Machine-learning estimates for possibly hypothetical materials

ML-r²SCANh run on Ca2Fe2TaN5 in C2/m finished: E_form = -0.89 eV per atom